1. SrPdWO6 (P312): ML-r²SCAN (remark: without LO-TO splitting) highest-frequency Γ mode without LO–TO splitting 760 cm-1
2. Rb(H2)(SH) (Pmc21): ML-r²SCAN+rVV10 (remark: without LO-TO splitting) highest-frequency Γ mode without LO–TO splitting 3108 cm-1
3. W2GaAlGe2 (P-42m): ML-HSEsol (remark: without LO-TO splitting) highest-frequency Γ mode without LO–TO splitting 364 cm-1
4. Na3BiO3 (I-43m): ML-r²SCAN (remark: without LO-TO splitting) highest-frequency Γ mode without LO–TO splitting 613 cm-1
5. Sn5Ga2N4 (Pm): ML-r²SCAN (remark: without LO-TO splitting) highest-frequency Γ mode without LO–TO splitting 671 cm-1
6. BaSrTeS (R3m): ML-r²SCAN+rVV10 (remark: without LO-TO splitting) highest-frequency Γ mode without LO–TO splitting 194 cm-1
7. MnIn2Mo2S6 (C2/m): ML-r²SCAN (remark: without LO-TO splitting) highest-frequency Γ mode without LO–TO splitting 344 cm-1
8. C6H12CuN2O8 (P-1): ML-r²SCAN+rVV10 (remark: without LO-TO splitting) highest-frequency Γ mode without LO–TO splitting 3547 cm-1
9. double perovskite La2MgSnO6: ML-HSE (remark: without LO-TO splitting) highest-frequency Γ mode without LO–TO splitting 666 cm-1
10. MgH2P2O7 (C2/c): ML-r²SCAN (remark: without LO-TO splitting) highest-frequency Γ mode without LO–TO splitting 3030 cm-1
11. C15H12ClN5O (P21): ML-r²SCAN+D4 (remark: without LO-TO splitting) highest-frequency Γ mode without LO–TO splitting 3279 cm-1
12. MgCuF4 (I4/mcm): ML-PBEsol+U (remark: without LO-TO splitting) highest-frequency Γ mode without LO–TO splitting 540 cm-1
13. CaMgBeSc2N4 (P2/m): ML-HSE (remark: without LO-TO splitting) highest-frequency Γ mode without LO–TO splitting 841 cm-1
14. Ba3UO6 (R-3): ML-r²SCAN (remark: without LO-TO splitting) highest-frequency Γ mode without LO–TO splitting 680 cm-1
15. La2SeF4 (R-3m): ML-r²SCAN (remark: without LO-TO splitting) highest-frequency Γ mode without LO–TO splitting 363 cm-1
16. Ag2Tb2B2TeO10 (P21/c): ML-r²SCAN (remark: without LO-TO splitting) highest-frequency Γ mode without LO–TO splitting 1352 cm-1
17. BaAgP (P63/mmc): ML-r²SCAN (remark: without LO-TO splitting) highest-frequency Γ mode without LO–TO splitting 217 cm-1
18. Cs2SeF6 (Fm-3m): ML-r²SCAN+rVV10 (remark: without LO-TO splitting) highest-frequency Γ mode without LO–TO splitting 522 cm-1
19. Sr3TiO5 (P4/mmm): ML-r²SCAN+rVV10 (remark: without LO-TO splitting) highest-frequency Γ mode without LO–TO splitting 778 cm-1
20. Cs6PbSe4 (P63mc): ML-r²SCAN+rVV10 (remark: without LO-TO splitting) highest-frequency Γ mode without LO–TO splitting 144 cm-1
21. Lu2Os2SCl10 (R-3m): ML-r²SCAN+rVV10 (remark: without LO-TO splitting) highest-frequency Γ mode without LO–TO splitting 401 cm-1
22. NaGdGe28Te6Se24 (P1): ML-r²SCAN+rVV10 (remark: without LO-TO splitting) highest-frequency Γ mode without LO–TO splitting 234 cm-1
23. Pr2CoPbO6 (P21/c): ML-r²SCAN+U (remark: without LO-TO splitting) highest-frequency Γ mode without LO–TO splitting 560 cm-1
24. BaCaCr2Sb2O10 (P-1): ML-r²SCAN+U (remark: without LO-TO splitting) highest-frequency Γ mode without LO–TO splitting 760 cm-1
25. Ba2Ho(BO3)2I (P21/m): ML-r²SCAN (remark: without LO-TO splitting) highest-frequency Γ mode without LO–TO splitting 1399 cm-1
26. ordered In0.75Ga0.25P (P-43m): ML-r²SCAN (remark: without LO-TO splitting) highest-frequency Γ mode without LO–TO splitting 343 cm-1
27. LiCu3Ge2O6 (R-3c): ML-PBEsol+U (remark: without LO-TO splitting) highest-frequency Γ mode without LO–TO splitting 756 cm-1
28. Hf3CO8 (P2): ML-r²SCAN (remark: without LO-TO splitting) highest-frequency Γ mode without LO–TO splitting 1371 cm-1
29. ZrHf2O6 (C2/c): ML-r²SCAN (remark: without LO-TO splitting) highest-frequency Γ mode without LO–TO splitting 780 cm-1
30. Nd3YFe4O12 (R3c): ML-r²SCAN (remark: without LO-TO splitting) highest-frequency Γ mode without LO–TO splitting 690 cm-1
31. CsAl2VO6 (I41/a): ML-HSE (remark: without LO-TO splitting) highest-frequency Γ mode without LO–TO splitting 1062 cm-1
32. SnSb2PdSeO4F14 (P-1): ML-r²SCAN+rVV10 (remark: without LO-TO splitting) highest-frequency Γ mode without LO–TO splitting 1081 cm-1